formula, space group, method, high-frequency dielectric constant
monoclinic LiAg5F6, No. 12, "ML-HSE06, on the structure from r2SCAN+U", 3.4